# Values estimated by a neural network for possibly hypothetical materials (not first-principles results)

Crystal; Symmetry; Functional; Vacuum work function [eV]
Sc4In2F(001) surface; I4/mmm; ML-r²SCAN; 3.3